Estimates, from a fitted model

Columns: ML-estimated highest optical phonon frequency [cm⁻¹]; ML-estimated θ_D [kelvins]; ML-estimated formation enthalpy [eV/atom]
BTe = 1041 257 -0.04
AlLaS$_{9}$Yb$_{4}$ = 413 282 -2.1
Bi$_{2}$O$_{7}$Si$_{2}$ = 1047 362 -2.3
C$_{2}$N$_{10}$Sr$_{11}$ = 1712 272 -0.8
Ba$_{2}$N$_{2}$Ni = 765 239 -0.64
IMoTe$_{4}$ = 277 146 -0.15
NO$_{3}$Yb = 1185 304 -1.8
BrMoTe$_{2}$ = 292 165 -0.42